Neural-network predictions for possibly hypothetical materials (not first-principles results).

compound & functional & remark & total dielectric constant (electronic + ionic) \\
\hline
amorphous IGZO (In:Zn:Ga = 66:20:14) & ML-r2SCAN meta-GGA & a learned potential made the glass & 15 \\